These calculated values have been blurred a little, so none is exact

Compound & Space group & Case & Theory & Remark & Result \\
\hline
corundum (alumina) & - & substitutional Zn impurity at the Al site & approximate DFT-HSE06 & - & (+/0) defect level above the top of the valence band 1.13 eV \\
4H-silicon carbide & - & Si vacancy paired with a substitutional vanadium impurity at the Si site & approximate DFT-HSE06 & vanadium_Si–v_Si(0) can rearrange into a lower defect; vanadium_Si–v_Si can rearrange into a lower defect & (0/-) defect level above the top of the valence band 1.13 eV \\
diamond (carbon) & - & substitutional S atom paired with a substitutional Mg atom & approximate DFT-HSE06 & - & (2+/+) defect level above the top of the valence band 0.15 eV \\
wurtzite GaN & P63mc & Li on Ga's site next to interstitial F & approximate DFT-HSE06 & Li_Ga–F_i(+1) can rearrange into a lower defect; Li_Ga–F_i can rearrange into a lower defect; F_i can rearrange into a lower defect & association energy (Fermi energy at the valence band edge, positive means attraction) 1.75 eV \\
InGaZnO4 & P2/m & vacancy of O next to a vacancy of Zn, an ordered alloy & approximate DFT-HSE06 & - & (2+/+) defect level above the top of the valence band 0.28 eV \\
polar orthorhombic hafnium oxide & Pca2_1, no. 29 & substitutional Ta impurity at the Hf site paired with a substitutional N impurity at the O site & approximate DFT-HSE06 & some electrons of N_O–Ta_Hf(-3) may be the host's own & (-/3-) defect level above the top of the valence band 5.45 eV \\
diamond-cubic Ge & Fd-3m & N on Ge's site next to interstitial H & approximate DFT-HSE06 & - & association energy (Fermi energy at mid-gap, positive means attraction) 2.27 eV \\
anatase TiO2 & I41/amd & Nb on Ti's site next to a vacancy of O & approximate DFT-HSE06 & - & association energy (Fermi energy at mid-gap, positive means attraction) -0.36 eV \\
diamond cubic Si & Fd-3m & Se on Si's site next to interstitial H & approximate DFT-HSE06 & - & association energy (Se_Si (q = 0) + H_i (q = +1) -> (Se_Si–H_i) (q = +1), positive means attraction) 2.16 eV \\
ZrO2 & P21/c & Mg migration by the interstitial mechanism, monoclinic, charge +2 & approximate DFT-r2SCAN & - & energy barrier for three-dimensional migration 2.37 eV \\
β-Ga2O3 & C2/m & Ca on Ga's site next to interstitial Li & approximate DFT-HSE06 & - & (+/0) defect level below the bottom of the conduction band 3.92 eV \\
alpha-quartz germanium dioxide & P3_121, no. 152 & substitutional Y impurity at the Ge site paired with a substitutional Hf impurity at the Ge site & approximate DFT-HSE06 & Hf_Ge–Y_Ge(0) is lower with its parts further apart; the host may rearrange around Hf_Ge–Y_Ge(+1); a lower state of Hf_Ge–Y_Ge(+1) may be missing & (+/0) defect level above the top of the valence band 0.98 eV \\
alpha-quartz SiO2 & P3221 & C on O's site next to C on O's site & approximate DFT-HSE06 & - & association energy (C_O (q = 0) + C_O (q = 0) -> (C_O–C_O) (q = 0), positive means attraction) 4.71 eV \\
cubic Y2O3 & Ia-3 & F on O's site next to N on O's site & approximate DFT-HSE06 & - & association energy (Fermi energy at mid-gap, positive means attraction) 0.71 eV \\
HfSiO4 & I41/amd & Al on Si's site next to Ti on Hf's site & approximate DFT-HSE06 & - & association energy (Al_Si (q = -1) + Ti_Hf (q = -1) -> (Al_Si–Ti_Hf) (q = -2), positive means attraction) -0.44 eV \\
hexagonal La2O3 & P-3m1 & F on O's site next to a vacancy of La & approximate DFT-HSE06 & F_O–v_La can rearrange into a lower defect & association energy (F_O (q = +1) + V_La (q = -3) -> (F_O–V_La) (q = -2), positive means attraction) 0.78 eV \\
ZnS & F-43m & Li migration by the vacancy mechanism, zinc-blende, on Zn's site, paired with a vacancy of Zn, charge -3 & approximate DFT-HSE06 & The guest and the vacancy have formal charges of one sign, so they may repel, and be kept together only by the definition & energy barrier for three-dimensional migration 1.23 eV \\
beta-Si3N4 & P63/m & B on Si's site next to C on N's site & approximate DFT-HSE06 & - & association energy (Fermi energy at mid-gap, positive means attraction) -0.48 eV \\
HZO (HfZrO4) & Pc, no. 7 & substitutional C impurity at the O site paired with a substitutional Al impurity at the Hf site, modeled as an ordered alloy & approximate DFT-HSE06 & - & (3+/0) defect level above the top of the valence band 3.15 eV \\
bulk 2H-tungsten disulfide & - & Ta hopping between interstitial positions, q = 0, unpaired electrons: 5 & approximate DFT-r2SCAN & If the spin changes on the way, to 1 unpaired electrons, the barrier in r2SCAN could be as low as 1.19 eV; If the spin changes on the way, to 1 unpaired electrons, the barrier in HSE06 could be as low as 1.63 eV; If the spin changes on the way, to 3 unpaired electrons, the barrier in r2SCAN could be as low as 1.25 eV; If the spin changes on the way, to 3 unpaired electrons, the barrier in HSE06 could be as low as 1.65 eV & 2D migration barrier in the (0 0 1) plane 2.07 eV \\
wurtzite aluminum nitride & P6_3mc, no. 186 & substitutional Zn impurity at the Al site paired with a substitutional S impurity at the N site & approximate DFT-HSE06 & - & association energy (S_N (q = +1) + Zn_Al (q = -1) -> (S_N–Zn_Al) (q = 0), positive means attraction) 1.02 eV \\
magnesium oxide (MgO) & Fm-3m, no. 225 & interstitial H paired with a Mg vacancy & approximate DFT-HSE06 & - & association energy (V_Mg (q = -1) + H_i (q = +1) -> (V_Mg–H_i) (q = 0), positive means attraction) 2.36 eV \\
hexagonal boron nitride & - & substitutional Si impurity at the B site paired with a substitutional Si impurity at the B site & approximate DFT-HSE06 & - & association energy (neutral pair from neutral constituents, positive means attraction) 1.31 eV \\
zinc-blende GaP & F-43m & Cd on Ga's site next to a vacancy of P & approximate DFT-HSE06 & v_P can rearrange into a lower defect & association energy (Cd_Ga (q = -1) + V_P (q = +1) -> (Cd_Ga–V_P) (q = 0), positive means attraction) 1.28 eV \\
bixbyite indium oxide & Ia-3, no. 206 & substitutional W impurity at the In site paired with a substitutional Si impurity at the In site & approximate DFT-HSE06 & - & association energy (Fermi energy at mid-gap, positive means attraction) -0.09 eV \\
cubic scandium oxide & Ia-3, no. 206 & Sc vacancy paired with a substitutional F impurity at the O site & approximate DFT-HSE06 & - & association energy (F_O (q = +1) + V_Sc (q = -3) -> (F_O–V_Sc) (q = -2), positive means attraction) 1.32 eV \\
wurtzite zinc oxide & - & substitutional S impurity at the O site paired with a substitutional Na impurity at the Zn site & approximate DFT-HSE06 & a level of Na_Zn may be missing & association energy (neutral pair from neutral constituents, positive means attraction) 0.3 eV \\